Surrogate-model predictions

| formula | method | ideal work of separation (W_sep) [J/m2] |
|---|---|---|
| LaVO₄(010)/InGaP₂(112) [zincblende (110)] | ML-estimated r²SCAN+rVV10 | 0.8 |